Approximate values from a learned model for materials that may not exist (not first-principles results)

ML-r²SCAN+U gives Mg₃ZnCoO₆ (C2/c, #15) an estimated volume deformation potential of the minimum direct band gap of 2.0 eV.